About these data: all values are estimated by a machine-learned model of the named method and are neither calculated nor measured. Some random noise has been added.

[ML-estimated r2SCAN] The work of separation (relaxed, with the impurity staying on whichever surface gives the lower energy) for Ag(001) on PtCoO2(01-12) (delafossite structure) with B at 1 monolayer coverage trapped beneath the film (remark: not checked against measurements) is about 1.0 J/m².
For the pair binding energy (energy of the isolated neutral defects minus that of the neutral pair) of a pair of adjacent defects in polar orthorhombic HfO2 comprising the Ru_i defect and the Li_Hf substitutional defect, ML-estimated HSE06 yields 6.2 eV.
The relaxed work of separation (impurity left on the energetically preferred surface) obtained with ML-estimated r2SCAN+rVV10 for the interface between CuPd(110) and SiO2(111) (α-cristobalite structure) containing 0.50 ML of Cl (remark: this method failed a lab check: a work of adhesion's change between two substrates) is 0.5 J/m2.
The table lists the ML-estimated r2SCAN+rVV10 work of separation for the Cu(111)-on-aluminium diboride-type MgB2(10-11) interface carrying 7.4e14 B atoms per square centimetre (remark: this method has passed no lab check, and failed one on pairs that react) as about 2.6 J/m².
If ML-estimated r2SCAN+rVV10 is used for the interface between Sc(0001) and CrB-type VB(101) containing 5.9 Cl atoms per square nanometre (remark: this method has passed no lab check, and failed one on pairs that react), the resulting relaxed separation work (lower of the values for leaving the impurity on the film or on the substrate) is 2.18 J/m2.
The ML-estimated r2SCAN+rVV10 result for the relaxed work of adhesion of the Co(0001)/LaScO3(100) (orthorhombic perovskite structure) interface after the addition of P at a dose of 4.4e14 cm^-2 (remark: this method failed a lab check: a work of adhesion's change between two substrates) is 0.8 J/m².
With ML-estimated r2SCAN, the relaxed adhesion energy (work per area to split the interface, minimized over which surface keeps the impurity) for an overlayer of CuZn(110) on wurtzite-type GaN(10-10) with Ti at a coverage of 0.19 ML at the buried interface (remark: not checked against measurements) is 2.01 J/m2.
In ML-estimated r2SCAN, the dopant segregation energy (positive if the dopant prefers the semiconductor interior to every interface site) associated with Sb substituting for Si at the interface that Si(001) forms with ZrRh3 (remark: an idealized interface) is about -0.59 eV.
Within the ML-estimated r2SCAN+rVV10 approximation, the relaxed adhesion energy (work per area to split the interface, minimized over which surface keeps the impurity) for Cd(0001) on CaO(110) (rock salt structure) with 3.5 atoms of F per square nanometre where the two meet (remark: this method failed a lab check: a work of adhesion's change between two substrates) takes the value 2.04 J/m2.
For the relaxed adhesion energy (work per area to split the interface, minimized over which surface keeps the impurity) for the La(111)-on-B-ended Ta2B(001) (CuAl2 structure) interface carrying 4.5e14 Cl atoms per square centimetre (remark: not checked against measurements), the ML-estimated r2SCAN value is 2.0 J/m².
